Rough figures, taken from calculations and perturbed at random

{"compound": "monoclinic HfO₂", "system": "carbon-nitrogen pair (C_O–N_O)", "method": "approximate HSE06", "remark": "C_O–N_O(+7) may not be converged; the host may rearrange around C_O(+6); C_O(+6) may not be converged; a level of C_O–N_O may be missing", "binding energy (positive if they attract) (C_O(+6) + N_O(+1) → C_O–N_O(+7)) [eV]": 0.8}